Surrogate-model predictions for possibly hypothetical materials (not calculations):

| Crystal | Symmetry | System | Functional | Remark | Result |
|---|---|---|---|---|---|
| crystalline Ti3Zn on amorphous ZrO2 with 7 O/nm² between them | - | - | ML-r2SCAN | a learned potential made the glass; this method failed a lab check | effective work function (EWF) 3.7 eV |
| LiCuP | #69 | P_Cu–Cu_P double antisite, charge: 0 | ML-r2SCAN | - | site-exchange energy for two neighboring atoms 1.9 eV |
| LiFe2F7 | #14 | (100) surface | ML-r2SCAN+U | - | ionization potential 9.3 eV |
| Be0.5Zr0.5O0.91N0.39/Ge interface | - | - | ML-r2SCAN with hybrid band edges | a learned potential made the glass; this method failed a lab check | conduction band offset (CBO, Be0.5Zr0.5O0.91N0.39 relative to Ge) 1.9 eV |
| Ga0.6Zr0.4O1.24N0.31/GaN interface | - | - | ML-r2SCAN with hybrid band edges | a learned potential made the glass; this method failed a lab check | conduction band offset (CBO, Ga0.6Zr0.4O1.24N0.31 relative to GaN) 0.9 eV |
| P-3m1 MgBr2(0001)/P31c Si3N4(10-10) stack | - | - | ML-r2SCAN+rVV10 | this method failed a lab check | work of separation 0.4 J m⁻² |
| Ge/Si1−xGex (x = 0.71875) heterojunction grown on GaAs(001) | - | - | ML-HSE06+SOC | this method failed a lab check | electron barrier from Ge into Si0.28125Ge0.71875 -0.1 eV |
| MnFe2Ti3(VO4)6 | #1 | - | ML-r2SCAN+U | - | shear modulus G 44 GPa |
| BiOSe | I4/mmm | (110) surface, from the bulk band edges | ML-r2SCAN+rVV10 | - | ionization potential 4.9 eV |
| Er2Zr6BiAs | #160 | - | ML-r2SCAN | - | bulk modulus 88 GPa |
| BaSn2O3 | I-42d | - | ML-HSE06 | - | static k value 14 |
| Cs3GaAs2 | #15 | - | ML-r2SCAN+rVV10 | - | effective mass of electrons 0.3 m0 |
| β-Al1.5In0.5O3/β-AlGaO3 on β-Al0.25Ga1.75O3(001) | - | - | an ML model of a dielectric-dependent hybrid+SOC | this method failed a lab check | electron barrier from β-Al1.5In0.5O3 into β-AlGaO3 0.1 eV |
| LiBa4SbTe3 | P3m1 | - | ML-r2SCAN | - | bulk modulus 29 GPa |
| Pd3P in contact with AlGaN2(0001) | - | - | ML-r2SCAN | - | interface energy E_int 1.4 J m⁻² |
| Ti in Ta at 450 K | - | - | ML-r2SCAN | - | ΔG_seg (bulk → GB) -0.4 eV |
| RhPt2B | #59 | (100) surface | ML-r2SCAN | - | E_vac − EF 5.3 eV |
| RbHoZnTe3 | #5 | - | ML-r2SCAN and r2SCAN+rVV10 | - | electronic dielectric constant 6.1 |
| PbSc(OH)2F3 | #2 | - | ML-r2SCAN and r2SCAN+rVV10 | - | electronic dielectric constant 3.0 |
| Cs2LiGaAs2 | P21 | Mg on Ga's site, in the growth that favours it most | ML-r2SCAN+rVV10 with HSE06 band edges | further charges may be stable | defect formation energy with EF halfway between the VBM and CBM 0.0 eV |
| Gd5Cr8FeRe2 | #187 | - | ML-r2SCAN | - | bulk modulus 83 GPa |
| Sr3AsP | C2/c | - | ML-r2SCAN, quasi-harmonic to first order | - | mean linear thermal expansion coefficient at 300 K from r2SCAN 12 ppm/°C |
| BeCN2 | #185 | carriers: electrons | ML-HSE06 with spin-orbit coupling where it matters, over all directions | - | effective mass of electrons 0.7 m0 |
| Zr2N2Te | I4/mmm | interstitial Te, in the growth that favours it most | ML-r2SCAN with HSE06 band edges | further charges may be stable | defect formation energy with EF halfway between the VBM and CBM 3.9 eV |